Formula; Space group; Case; Theory; Remark; Result
a-Te0.75Pb0.25O1.75; -; -; ML-r²SCAN+rVV10; a learned potential made the glass; density ρ 6.27 g/cm^3
Sm(IO3)3; P21/c; -; ML-HSE06; 4f levels left out; predicted bandgap energy 5.02 eV
stannite Cu2CdGeTe4; -; palladium at the copper position (Pd_Cu), in the growth regime where the defect forms most readily; ML-r²SCAN+rVV10 with HSE06 band edges; further charges may be stable; midgap formation energy 1.10 eV
Ba2SrTb2O6; I4/mmm; neutral O vacancy, O-rich; ML-r2SCAN; -; energy of formation 6.36 eV
a-B0.68Bi0.21Si0.11OxNy (N/(N+O) = 0.5); -; -; ML-r²SCAN with HSE06's shift; "a learned potential made the glass; this method failed a lab check"; predicted Tauc gap energy E_T 3.53 eV
ZnCdSe (31.25% Zn)–In0.1875Al0.8125As0.875P0.125 heterointerface, coherently strained to (001)-oriented GaAs; -; -; ML-HSE06+SOC; this method failed a lab check; E_c(In0.1875Al0.8125As0.875P0.125) - E_c(Zn0.3125Cd0.6875Se) 0.75 eV
I4/mcm Fe2B(101) on Pnma Ca2Si(001); -; -; ML-r²SCAN+rVV10 with HSE06 band edges; this method failed a lab check; φ_Bn 0.52 eV
Os2WGa; Fm-3m; (221) facet; ML-r²SCAN+rVV10; -; vacuum work function 4.85 eV
Cu(001) on Al-ended Ti2AlC(0001) (211 MAX structure); -; -; ML-r²SCAN+rVV10; this method failed a lab check; work of separation 3.42 J/m2
Ru3Ta/a-Al2O3; -; -; ML-r2SCAN; "a learned potential made the glass; this method failed a lab check"; effective workfunction Φ_eff 4.31 eV
Se3B; Pnma; (100) facet; ML-RPBE; -; RPBE adsorption energy of O 1.59 eV
Pb3Ir on amorphous Al2O3; -; -; ML-r2SCAN; a learned potential made the glass; work of adhesion W_ad for rigid separation 0.24 J/m2
PbCo2(HPO3)3; Cm; -; ML-r²SCAN+U and HSE06; -; ε(0) 11.9
Th2Np4S9; P3m1; -; an ML model of the bands' velocities (r²SCAN, with PBEsol's spin-orbit correction); -; ħω_p (r²SCAN) 0.92 eV
a-Ge27S14Sn12Te47; -; -; ML-r2SCAN; a learned potential made the glass; static dielectric constant ε_0 30.6
amorphous SiO2/HfO2 with an oxide layer of 75% Sm and 25% V; -; -; ML-r2SCAN; "a learned potential made the glass; this method failed a lab check; the HfO2 is largely crystalline"; V_t shift -0.378 V